Machine-learning estimates for materials that may not exist

Calculations on Mg4AgZn (C2/m) with ML-r2SCAN meta-GGA yield a plasma frequency of 7.22 eV.